Rough figures, taken from calculations and perturbed at random

{"compound": "Al2O3", "space_group": "R-3c", "system": "Zn migration by the vacancy mechanism, corundum, on Al's site, paired with a vacancy of Al, charge -4", "method": "approximate r2SCAN", "remark": "The guest and the vacancy have formal charges of one sign, so they may repel, and be kept together only by the definition", "diffusion barrier (along [1 2 -1]) [eV]": 2.82}